Surrogate-model predictions

Crystal & Space group & Case & Theory & Remark & Result \\
\hline
InGaZnO4 & #10 & Zn(Ga)–Y(Ga) center, ordered arrangement of the alloy atoms & ML-predicted HSE06 & shallow levels aren't counted & (0/−1) charge transition level above the VBM 0.7 eV \\
monoclinic HfO2 & #14 & Te(O)–P(Hf) center & ML-predicted HSE06 & shallow levels aren't counted & (+7/+5) charge transition level above the VBM 0.61 eV \\
bixbyite In2O3 & Ia-3 & Mo on In's site next to interstitial C & estimated HSE06 & shallow levels aren't counted & (+2/+1) charge transition level above the VBM 1.92 eV \\
molybdenite (MoS2) & #194 & Ta(Mo)–K(Mo) center & surrogate HSE06 & shallow levels aren't counted & (−1/−2) charge transition level above the VBM 0.73 eV \\
rutile TiO2 & #136 & Mg(Ti)–Ge(Ti) center & ML-HSE06 & shallow levels aren't counted & (0/−2) charge transition level above the VBM 0.5 eV \\
beta-Ga2O3 & - & Sn(Ga)–Mo(Ga) center & ML-predicted HSE06 & shallow levels aren't counted & (+4/+3) charge transition level above the VBM 1.01 eV \\
baddeleyite (ZrO2) & - & Nb(Zr)–Nb(Zr) center & surrogate HSE06 & shallow levels aren't counted & (+2/+1) charge transition level above the VBM 3.6 eV \\
HfZrO4 & #7 & Sb(Hf)–In(Hf) center, ordered arrangement of the alloy atoms & ML-predicted HSE06 & shallow levels aren't counted & (+2/+1) charge transition level above the VBM 0.37 eV \\
4H-SiC & #186 & O(C)–In(Si) center & ML-estimated HSE06 & shallow levels aren't counted & (0/−1) charge transition level above the VBM 2.77 eV \\
ceria (CeO2) & #225 & Ni(i)–Mg(Ce) center & estimated HSE06 & shallow levels aren't counted & (−1/−2) charge transition level above the VBM 2.87 eV \\
α-Al2O3 & #167 & pair made of a vanadium interstitial and a H interstitial & ML-predicted HSE06 & shallow levels aren't counted & (+2/+1) charge transition level above the VBM 4.43 eV \\
MgO & - & Co(i)–V(O) center & ML-HSE06 & shallow levels aren't counted & (+3/+2) charge transition level above the VBM 2.2 eV \\
Ge & - & Be(Ge)–Al(Ge) center & ML-HSE06 & shallow levels aren't counted & (−1/−2) charge transition level above the VBM 0.23 eV \\
rhombohedral perovskite LaAlO3 & - & Ga(La)–Ag(La) center & ML-estimated HSE06 & shallow levels aren't counted & (+2/+1) charge transition level above the VBM 0.13 eV \\
HfSiO4 & #141 & P(Si)–Ge(Si) center & estimated HSE06 & shallow levels aren't counted & (−3/−5) charge transition level above the VBM 7.03 eV \\
rutile SnO2 & - & H(i)–Ca(Sn) center & ML-estimated HSE06 & shallow levels aren't counted & (0/−1) charge transition level above the VBM 0.88 eV \\